Estimated by a model fitted to DFT

Within ML-predicted r2SCAN+rVV10, Cu(111)/trigonal GeO2(01-11) (remark: this method failed a lab check: work of separation) is found to have a work per unit area to separate the interface into two free surfaces of 2.01 J/m2.
TaN(10-11) [P-62m]/NbRu(101) was studied in ML-predicted r2SCAN+rVV10, where its work per unit area to separate the interface into two free surfaces equals 4.03 J/m2.